Machine-learning estimates, not calculations

At the estimated r2SCAN+rVV10 level, Bi(01-12)/ScPtSb(110) (remark: this method failed a lab check: work of separation) shows a work of separation of 1.2 J/m².